Calculated results with some random noise added

According to approximate r²SCAN, zinc interstitial migration in cuprous oxide (Cu₂O) [No. 224] (cuprite, doubly positive) (remark: In r2SCAN a form with the displaced host atom further from the guest, or the host further rearranged, lies up to 0.1 eV below the lowest compact form; The lowest form's or the saddle's largest moves, in the smaller cell and then in HSE06, add up to over 0.8 Å, so HSE06's value is less sure) has a migration barrier for 3D percolation of 0.3 eV.
At the approximate HSE06 level, S on O's site next to interstitial Li in monoclinic HfO2 [P21/c] (remark: S_O–Li_i(+5) may not be converged; a level of S_O–Li_i may be missing) shows a (5+/3+) thermodynamic transition level above the valence band edge of 1.45 eV.
According to approximate r²SCAN, tungsten interstitial migration in gallium nitride (GaN) (doubly positive, unpaired electrons: 2) has a migration energy in the (0 0 1) plane of 1.13 eV.
According to approximate HSE06, the carbon-vacancy pair (C_As–V_Ga) in gallium arsenide (GaAs) (remark: C_As–v_Ga(0) can rearrange into a lower defect; the host may rearrange around C_As–v_Ga(0); C_As–v_Ga can rearrange into a lower defect; v_Ga can rearrange into a lower defect) has a complex binding energy (p-type limit, EF = Ev, > 0 is attractive) of -0.37 eV.
At the approximate HSE06 level, N on C's site next to a vacancy of C in 3C-SiC [F-43m] shows a (2+/+) thermodynamic transition level above the valence band edge of 1.53 eV.
At the approximate HSE06 level, the lithium-scandium pair (Li_Al–Sc_Al) in aluminum nitride (AlN) shows a complex binding energy ((Li_Al–Sc_Al)′′ from Li_Al′′ + Sc_Al×, > 0 is attractive) of 0.09 eV.
According to approximate HSE06, the aluminum-fluorine pair (Al_Hf–F_O) in HZO (HfZrO₄) [No. 7] (ordered mixed crystal) has a (-/2-) thermodynamic transition level above the valence band edge of 5.27 eV.
At the approximate HSE06 level, the selenium-vacancy pair (Se_Si–V_Si) in silicon (Si) shows a (0/-) thermodynamic transition level above the valence band edge of 1.44 eV.
According to approximate HSE06, the lanthanum-silicon pair (La_Zr–Si_Zr) in monoclinic zirconia has a (0/-) thermodynamic transition level above the valence band edge of 1.14 eV.
At the approximate HSE06 level, the aluminum-vacancy pair (Al_Zn–V_Se) in zinc selenide (ZnSe) shows a complex binding energy ((Al_Zn–V_Se)••• from Al_Zn• + V_Se••, > 0 is attractive) of -1.26 eV.
At the approximate r²SCAN level, diffusion of the C_O-V_O complex in gallium oxide (Ga₂O₃) [No. 12] (β-phase, net charge 0) shows a migration barrier along [0 1 0] of 2.6 eV.
At the approximate HSE06 level, the aluminum-potassium pair (Al_Si–Kᵢ) in α-quartz silica (remark: the host may rearrange around Al_Si–K_i(-2); some electrons of Al_Si–K_i(-2) may be the host's own) shows a (0/2-) thermodynamic transition level above the valence band edge of 7.62 eV.